The following values are all machine-learning estimates of the named functional's results, rather than calculations or measurements. Some random noise has been added.

Checked the estimated HSE06 binding energy (neutral pair relative to its separate neutral parts, positive if bound) for a single C atom replacing Si and a single B atom replacing Si side by side in SiGe, ordered as zinc blende (the real alloy is random) and got -0.1 eV.
We report the estimated HSE06 neutral-state binding energy for the C interstitial and the Mn_i defect side by side in silicon as 1.7 eV.
Our estimated HSE06 estimate of the neutral-state binding energy for the nearest-neighbour configuration of one P atom in place of a host Si atom and Ni at an interstitial site in SiGe (F-43m) is 0.6 eV.
Method: estimated HSE06; property: association energy (energy released on pairing, with all species neutral); structure: SiGe containing the Nb-on-Si substitution and Au occupying one Si site as nearest neighbours; value: about 1.1 eV.
The predicted pairing energy (isolated neutral defects minus neutral pair, positive if bound) for a complex of one Pt atom in an interstitial position and interstitial Zn at nearest-neighbour separation in SiGe (F-43m), using estimated HSE06, is 1.1 eV.
With the estimated HSE06 functional, the sequential binding energy (energy with which the preformed neutral cluster holds one further neutral interstitial) for O at an interstitial site trapped by a vacancy decorated with three Mg on adjacent substitutional sites in germanium works out to about 4.0 eV.
